# Neural-network predictions

amorphous Se0.51Ge0.3As0.19 / ML-r²SCAN (remark: a learned potential made the glass) / static relative permittivity εr: 12.2
ScNiSi on AlGaN2(0001) / ML-r²SCAN / interfacial energy: 0.31 J/m²